These calculated values have been blurred a little, so none is exact

Within approximate DFT-HSE06, Ge interstitial migration in HfSiO4 [I4_1/amd, no. 141] (zircon-type, 4+ charge state) (remark: r2SCAN's barrier changed by +0.46 eV from the smaller supercell to the larger, so it may not be converged in the cell's size) is found to have a migration barrier along [0 0 1] of 1.15 eV.
Within approximate DFT-r2SCAN, Pd interstitial migration in BN [F-43m, no. 216] (zinc-blende, 2+ charge state, unpaired electrons: 2) (remark: If the spin changes on the way, to 0 unpaired electrons, the barrier in r2SCAN could be as low as 2.29 eV; In HSE06 the form with 0 unpaired electrons is 0.10 eV lower, and its own barrier is 2.36 eV) is found to have a three-dimensional migration energy of 1.89 eV.
Within approximate DFT-r2SCAN, Zn interstitial migration in La2O3 [P-3m1, no. 164] (hexagonal, 2+ charge state) (remark: The lowest form's or the saddle's largest moves, in the smaller cell and then in HSE06, add up to over 0.8 Å, so HSE06's value is less sure) is found to have a 2D migration barrier in the (0 0 1) plane of 0.19 eV.
He interstitial migration in SiO2 [P3_221, no. 154] (α-quartz, neutral charge state) was studied in approximate DFT-HSE06, where its migration barrier along [0 0 1] equals 0.58 eV.